Surrogate-model predictions

* HfO2 in Pca21, Mn on Hf's site next to W on Hf's site: surrogate HSE06 energy lowering upon pairing, Mn_Hf(-3) + W_Hf(-3) → Mn_Hf–W_Hf(-6) -0.86 eV